Surrogate-model predictions for real and hypothetical materials (not simulated directly)

With ML-r²SCAN+rVV10, we obtain for the (001) surface of Nb2VSe9 [P21/m] an electron work function of 5.02 eV.
Calculations on monoclinic OsAsS [P21/c] with ML-HSE06 yield an ion-clamped dielectric constant of 13.9.
Calculations on ZnPO3F [P-1] with ML-r2SCAN (remark: without LO-TO splitting) yield a highest phonon wavenumber at q = 0 (without LO–TO splitting) of 1217 cm^-1.
Calculations on tetragonal Pb2MnGe2O7(1 1 0) surface [P-421m] (from the bulk band edges) with ML-HSE06 yield an ionization energy of 6.00 eV.